Estimates, from a fitted model

For each compound: ML-estimated elastic constant C12 [GPa]; ML-estimated bulk modulus [GPa]
Sm$_2$Se$_2$O$_7$ 54 90
VOsRu 224 297
Pd$_2$C 183 172
Ca2Pd3O8 96 126
Fe$_{0.44}$Ga$_{0.56}$ (#229) 91 133
V$_{0.12}$Nb$_{0.88}$ 125 166
MoNbMn 117 213
Cd1.8Hg0.2N 74 97
Mo$_2$SiB$_2$ (#127) 162 259
ScOs 119 183
BP$_{0.8}$Sn$_{0.2}$ 70 151
Nb$_{0.42}$Mo$_{0.58}$ (#229) 152 222
Al0.8Co6.32Ta0.088W0.792 169 209
Na$_6$Ga$_3$P$_5$ 19.2 35.4
Sr$_{10}$MgP$_6$F$_4$ 27.2 49.4
Sb2Ge2Se5 (Fm-3m) 21.9 45.1
Al$_{0.8}$Fe$_{6.32}$W$_{0.748}$Mo$_{0.132}$ 124 176
La$_2$CrO$_4$ (#139) 115 131
Ne$_{0.9}$Ru$_{0.1}$ (#225) 2.65 2.86
ScB6 28.2 174
SrMg2As2O8 (I41/acd) 56 79
SnMg$_{0.52}$Nb$_{0.48}$O$_3$ 68 67
Fe$_{2.808}$Ni$_{0.117}$Ca$_{0.081}$Mg$_{0.069}$Ga$_{1.9}$Si$_3$O$_{12}$ (#230) 113 175
Cs2RuSeI3Br6 8.7 11.4